Estimated by a model fitted to DFT

{"compound": "ZB GaAs", "system": "Cl-Fe pair (Cl_As–Fe_Ga)", "method": "ML-hybrid DFT (HSE06)", "remark": "shallow levels aren't counted", "(1+/1-) level relative to the valence band maximum [eV]": 1.27}
{"compound": "HfO2 (hafnium oxide)", "space_group": "No. 29", "system": "Sc-Sn pair (Sc_Hf–Sn_Hf)", "method": "ML-hybrid DFT (HSE06)", "remark": "shallow levels aren't counted", "(1+/0) level relative to the valence band maximum [eV]": 0.55}